formula; symmetry; case; functional; EA [eV]
Ni5Ra6S15(01-11) surface; R32, No. 155; from the bulk band edges; ML-r²SCAN+U; 3.5
Sc2(CO3)3; I213; (110) surface, from the bulk band edges; ML-r2SCAN; 3.4